Machine-learning estimates for materials that may not exist (not calculations).

ML-HSE06 hybrid DFT gives the (100) surface of BaHf2O5 [Cmcm] (from the bulk band edges) an ionisation energy of 5.93 eV. ML-r2SCAN+rVV10 predicts that a KPrCdTe<sub>3</sub>(001) slab [Cmcm] (from the bulk band edges) (remark: 4f levels left out) has an ionisation energy of 5.05 eV. ML-r2SCAN+rVV10 predicts that a CsYCoSe<sub>3</sub>(130) slab [Cmcm] (from the bulk band edges) has an ionisation energy of 4.59 eV. ML-r2SCAN meta-GGA predicts that a Ca<sub>2</sub>ZnO<sub>3</sub>(10-11) slab [P-3m1] (from the bulk band edges) has an ionisation energy of 4.45 eV. ML-HSE06 hybrid DFT gives an AlSeF(0001) slab [P6<sub>3</sub>/mmc] (from the bulk band edges) an ionisation energy of 8.15 eV. ML-HSE06 hybrid DFT predicts that a MgAl<sub>2</sub>S<sub>4</sub>(331) slab [Fd-3m] (from the bulk band edges) has an ionisation energy of 7.41 eV. ML-r2SCAN meta-GGA predicts that the (31-1) surface of P2O5 [C2/m] (from the bulk band edges) has an ionisation energy of 10.01 eV. ML-r2SCAN+rVV10 gives a MgZn<sub>2</sub>CdSe<sub>4</sub>(001) slab [Amm2] (from the bulk band edges) an ionisation energy of 6.04 eV. ML-HSE06 hybrid DFT gives a KNa<sub>2</sub>BN<sub>2</sub>(001) slab [I4/mmm] (from the bulk band edges) an ionisation energy of 2.22 eV. ML-r2SCAN+rVV10 predicts that a Sb<sub>3</sub>AsAu<sub>4</sub>S<sub>8</sub>(010) slab [Cmcm] (from the bulk band edges) has an ionisation energy of 5.33 eV. ML-HSE06 hybrid DFT gives the (110) surface of LaMnAsO [P4/nmm] (from the bulk band edges) an ionisation energy of 4.05 eV. ML-HSE06 hybrid DFT predicts that a Lu<sub>2</sub>MoO<sub>6</sub>(100) slab [P4<sub>2</sub>/mnm] (from the bulk band edges) has an ionisation energy of 8.43 eV.